Machine-learning estimates, not calculations

[ML-predicted HSE06] CuAu-I ordered InGaAs2 (P-4m2), B_Ga-N_As pair, an ordered alloy: stabilization energy of the pair in B_Ga(0) + N_As(0) + 2 e⁻ → B_Ga–N_As(-2) = -0.35 eV
[ML-predicted HSE06] monoclinic ZrO2 (P21/c), substitutional Cd on the Zr site and C on the Zr sublattice side by side: binding energy (positive if they attract) (between neutral defects) = 1.24 eV
[ML-HSE06] wurtzite GaN (P63mc), Ge_Ga-Re_Ga complex: association energy for Ge_Ga(+1) + Re_Ga(+1) → Ge_Ga–Re_Ga(+2) = -0.4 eV
[ML-predicted HSE06] monoclinic HfO2, vacancy of Hf next to interstitial K (remark: shallow levels aren't counted): +1/0 thermodynamic level below the CBM = 4.14 eV
[ML-estimated HSE06] SiC (F-43m), Re(Si) diffusing via V(Si) [0], 3C: migration barrier = 4.97 eV
[estimated HSE06] Ga2O3, 0 state of Ge(i), β-phase: diffusion barrier = 0.52 eV
[surrogate HSE06] zinc-blende InP, S on P's site next to interstitial N (remark: shallow levels aren't counted): +1/0 thermodynamic level below the CBM = 1.07 eV
[surrogate HSE06] alpha-Al2O3 (R-3c), substitutional Li on the Al site immediately neighbouring a single Te atom replacing O: energy lowering upon pairing, Li_Al(+1) + Te_O(+3) → Li_Al–Te_O(+4) = 5.25 eV
[ML-predicted HSE06] YOF (R-3m), La migration by the interstitial mechanism, rhombohedral, charge +3: hopping barrier for long-range diffusion = 2.62 eV
[surrogate HSE06] α-quartz GeO2 (P3121), Al_Ge-Mn_Ge pair (remark: shallow levels aren't counted): ε(0/-1) − E_V = 3.09 eV
[ML-HSE06] silicon, S occupying one Si site and an interstitial Cr atom on neighbouring sites (remark: shallow levels aren't counted): E_C − ε(+1/0) = 0.17 eV
[ML-HSE06] hexagonal La2O3, complex of a Sn_La substitution and tin at a lanthanum site: binding energy (attraction positive) for Sn_La(-3) + Sn_La(-1) → Sn_La–Sn_La(-4) = 0.14 eV
[ML-predicted HSE06] α-quartz SiO2, C on the Si sublattice immediately neighbouring an interstitial Li atom: binding energy for C_Si(0) + Li_i(-1) → C_Si–Li_i(-1) = 2.17 eV
[ML-predicted HSE06] zircon, ZrSiO4, nearest-neighbor pair of aluminum in place of one zirconium atom and silver replacing a zirconium atom (remark: shallow levels aren't counted): 0/-1 transition level relative to the CBM (downward) = 5.68 eV
[ML-HSE06] wurtzite AlN, manganese interstitial beside a boron atom occupying an aluminum site (remark: shallow levels aren't counted): transition level below conduction band (0/-1) = 0.27 eV
[surrogate HSE06] zinc-blende ZnTe, La on Zn's site next to a vacancy of Te: neutral complex dissociation energy = 0.78 eV
[estimated HSE06] bixbyite Sc2O3, Ca_Sc-Mg_Sc complex: binding energy evaluated at mid-gap = -0.18 eV
[ML-estimated HSE06] bixbyite In2O3, F_O substitution next to an Y_In substitution: fixed-charge binding energy (q = +1) = 0.1 eV
[ML-estimated HSE06] germanium, F on Ge's site next to interstitial K (remark: shallow levels aren't counted): distance of the 0/-1 level below the conduction band = 0.02 eV
[ML-estimated HSE06] CaF2 (Fm-3m), V_Ca defect adjacent to substitutional Ti on the Ca site: binding energy (positive if they attract) (Ti_Ca(+1) + v_Ca(-2) → Ti_Ca–v_Ca(-1)) = 0.98 eV
[ML-HSE06] InGaZnO4 (P2/m), Ag_Ga-Sc_Zn complex, an ordered alloy: binding energy for E_F pinned at the conduction band's bottom = 0.82 eV
[ML-estimated r2SCAN] bulk hexagonal BN, Se on the N site paired with a N vacancy in charge state 0: diffusion barrier = 4.57 eV